Estimates, from a fitted model

compound | ML-estimated band gap [eV]
CaLaNdTi3O10: 3.42
Sr0.97Ba0.03S: 4.26
Ge2Pr2Te4S: 0.69
SiBiSbO6: 3.78
LiGa2AgSe3.95S0.05: 2.25
BaCe0.8Gd0.2CuS3: 1.89
Sr3Gd2O5Cl2: 5.17
CrAg(AsSe3)2 (space group P-31c): 0.85
Ba0.9Ca0.1CuSe2: 0.98
Bi1.8As0.2O1.7Se1.3: 0.99
K0.85Rb0.15GaI4: 2.97
CsLiZrSe3: 1.55
InCu0.37Ag0.63Te2: 0.91
Sr3GeTe4: 1.69
Ca3Fe2Se6O18 (space group P21/c): 2.74
Cd7.76Cu0.24Se7O: 1.64